Estimated by a model fitted to DFT

{"formula": "HfO2", "sg": "Pca21", "case": "Si on O's site next to interstitial vanadium (V, which isn't a vacancy)", "xc": "surrogate HSE06", "binding energy (positive if they attract) (Fermi level at mid-gap) [eV]": 1.74}
{"formula": "4H-CSi", "sg": "P63mc, No. 186", "case": "germanium-aluminum pair (Ge_Si–Al_C)", "xc": "surrogate HSE06", "binding energy (positive if they attract) (Fermi level at mid-gap) [eV]": -0.02}